Estimated by a model fitted to DFT

ML-predicted r2SCAN+rVV10 gives Fm-3m Pb(100) on F-43m CuI(110) (remark: this method failed a lab check: work of separation) an interface separation energy of 0.3 J/m2.

ML-predicted r2SCAN+rVV10 gives Nb(110)/B-terminated Mo2B(001) (CuAl2 structure) (remark: this method has passed no lab check, and failed one on pairs that react) a work of interfacial separation per unit area of 5.1 J/m2.

ML-predicted r2SCAN+rVV10 gives α-GaGeTe(0001)/orthorhombic K2S3(110) an interface separation energy of 0.2 J/m2.

ML-predicted r2SCAN+rVV10 gives TiSi2(111) [Fddd]/rhombohedral Sr2NBr(10-14) (remark: this method failed a lab check: work of separation) an interface separation energy of 1.4 J/m2.